According to ML-r2SCAN+rVV10, a Sb2Se3 (101) (Pnma)/Cu2ZnGeSe4 (001) (I-42m) junction (remark: this method failed a lab check) has a work of separation of 0.30 J/m².